Task: estimate the ML-r2SCAN result for Co25Si9 (P-3).
Answer: estimated energy gap 0.00 eV

Task: estimate the ML model of a dielectric-dependent hybrid+SOC result for the SrSnO3/CaGe0.5Sn0.5O3 heterojunction on a (001) BaZr0.75Ti0.25O3 substrate (remark: this method failed a lab check).
Answer: valence band step from CaSn0.5Ge0.5O3 to SrSnO3 -0.21 eV